Machine-learning estimates, not calculations

## CoGe(110) [C2/m] on top of Tm(0001) [P63/mmc]
estimated r²SCAN+rVV10 results
work of separation (WoS): 3.73 J m⁻²

## V(110) [Im-3m] on top of WB(112) [I41/amd]
estimated r²SCAN+rVV10 results
work of separation (WoS): 5.99 J m⁻²

## I4/mmm NbPd3(001) on Fm-3m Rh(111)
estimated r²SCAN+rVV10 results
work of separation (WoS): 5.42 J m⁻²

## Li2Se(111) [Fm-3m] on top of K3Sb(10-10) [P63/mmc]
estimated r²SCAN+rVV10 results
work of separation (WoS): 0.33 J m⁻²

## Cu2HgSiS4(010) [Pmn21] on top of As2Te3(001) [C2/m]
estimated r²SCAN+rVV10 results
work of separation (WoS): 0.31 J m⁻²

## W(110) [Im-3m] on top of RuO2(100) [P42/mnm]
estimated r²SCAN+rVV10 results
work of separation (WoS): 4.91 J m⁻²

## P-3m1 CaCd2Sb2(0001) on P4/nmm LaOF(100)
estimated r²SCAN+rVV10 results
work of separation (WoS): 0.83 J m⁻²

## Ccce AuSn4(001) on P-3m1 Co2AlSi2(0001)
estimated r²SCAN+rVV10 results
work of separation (WoS): 1.69 J m⁻²

## Pnma MoGe2(001) on Fm-3m TaN(100)
estimated r²SCAN+rVV10 results
work of separation (WoS): 2.73 J m⁻²

## CoB(001) [Pnma] on top of BaZrO3(100) [Pm-3m]
estimated r²SCAN+rVV10 results
remark: this method failed a lab check: work of separation
work of separation (WoS): 1.73 J m⁻²

## Rh(111) [Fm-3m] on top of Ti5Se4(110) [I4/m]
estimated r²SCAN+rVV10 results
work of separation (WoS): 2.58 J m⁻²

## P63/mmc NiAs(10-10) on P-3m1 Pr2O2S(0001)
estimated r²SCAN+rVV10 results
remark: this method failed a lab check: work of separation
work of separation (WoS): 0.73 J m⁻²

## TaIr3(100) [Pm-3m] on top of AlNbO4(001) [C2/m]
estimated r²SCAN+rVV10 results
remark: this method failed a lab check: work of separation
work of separation (WoS): 2.1 J m⁻²

## La2SiO5(010) [P21/c] on top of KO(010) [Cmce]
estimated r²SCAN+rVV10 results
work of separation (WoS): 0.8 J m⁻²

## I41/amd WB(001) on I-42m V3S(110)
estimated r²SCAN+rVV10 results
work of separation (WoS): 4.18 J m⁻²

## RuAl(100) [Pm-3m] on top of SrBiO3(10-1) [P21/c]
estimated r²SCAN+rVV10 results
remark: this method failed a lab check: work of separation
work of separation (WoS): 3.23 J m⁻²